Mg12Al4ZnCd3As4S16 in C2 by ML-r²SCAN => total infrared absorption intensity 9184 km/mol
Mn2Mg5Si4O15 in No. 2 by ML-r2SCAN+U and PBEsol+U => total infrared absorption intensity 17273 km/mol
ThSr2As2Se in No. 164 by ML-r²SCAN => total infrared absorption intensity 1980 km/mol
BiSc2SbO7 in No. 2 by ML-r²SCAN => total infrared absorption intensity 12043 km/mol
MgCuYO3 in No. 14 by ML-r²SCAN => total infrared absorption intensity 3662 km/mol
Ra3SrO4 in Cmmm by ML-r²SCAN => total infrared absorption intensity 5600 km/mol
Sn2Cr2UO9 in No. 29 by ML-r²SCAN => total infrared absorption intensity 13458 km/mol
HgAl6Be3MgSe14 in No. 2 by ML-r²SCAN => total infrared absorption intensity 8242 km/mol
ScGa3F7 in No. 127 by ML-r2SCAN+U and HSE06 => total infrared absorption intensity 4460 km/mol
Sr3Ru2O7 in Cmc21 by ML-PBEsol+U => total infrared absorption intensity 13959 km/mol
Zr7Hf8GdKO32 in No. 1 by ML-r²SCAN => total infrared absorption intensity 35591 km/mol
AgTaScK2F9 in No. 225 by ML-r²SCAN => total infrared absorption intensity 3896 km/mol
YCaBaF7 in No. 13 by ML-r²SCAN => total infrared absorption intensity 2630 km/mol
AlGa3S4 in No. 186 by ML-r2SCAN+rVV10 and r2SCAN => total infrared absorption intensity 2023 km/mol
Cd4Te3S in No. 31 by ML-r2SCAN+rVV10 and r2SCAN => total infrared absorption intensity 1391 km/mol
LaTiF7 in P21 by ML-r²SCAN => total infrared absorption intensity 4577 km/mol
CrCoLaCaO6 in No. 7 by ML-r2SCAN+U and HSE06 => total infrared absorption intensity 13553 km/mol
SnKLa3Se7 in No. 173 by ML-r2SCAN+rVV10 and r2SCAN => total infrared absorption intensity 2951 km/mol
Cs2KNaLi2Te3Pt3 in No. 2 by ML-r²SCAN => total infrared absorption intensity 1141 km/mol
Sr3GeO in No. 74 by ML-r2SCAN+rVV10 and r2SCAN => total infrared absorption intensity 2964 km/mol
GaPSe3S in P1 by ML-r2SCAN+rVV10 and r2SCAN => total infrared absorption intensity 1595 km/mol
BaCa2In6O12 in P-6 by ML-r²SCAN => total infrared absorption intensity 13858 km/mol
BeSiAs2 in No. 122 by ML-r²SCAN => total infrared absorption intensity 702 km/mol
AlNbO4 in C2/m by ML-r²SCAN => total infrared absorption intensity 7704 km/mol
Zn2Mn3Zr3O14 in No. 109 by ML-r²SCAN => total infrared absorption intensity 27488 km/mol
Au2YCa2O4Cl in No. 164 by ML-r²SCAN => total infrared absorption intensity 5501 km/mol
ZnMgSi3O8 in No. 2 by ML-r²SCAN => total infrared absorption intensity 9098 km/mol
Mg3O2Se in No. 63 by ML-r²SCAN => total infrared absorption intensity 3540 km/mol
Nb2As2O7 in C2/m by ML-r2SCAN+U and HSE06 => total infrared absorption intensity 14202 km/mol
Co4RbK3Cs8F24 in No. 71 by ML-r2SCAN+U and HSE06 => total infrared absorption intensity 6790 km/mol
CrHgBi3S7 in No. 38 by ML-r2SCAN and HSE06 => total infrared absorption intensity 7637 km/mol
HgCd3ZnMg3S8 in No. 12 by ML-r²SCAN => total infrared absorption intensity 5500 km/mol